A fitted model's guesses for materials that may not exist (not first-principles results):

Mg2Al4GaSn (space group P4/mmm, tetragonal) / ML-r2SCAN / reflectance at 450 nm: 86 %
Ba2ZrNiAu2Al3 (space group Amm2, orthorhombic) / ML-r2SCAN / elastic modulus c13: 46 GPa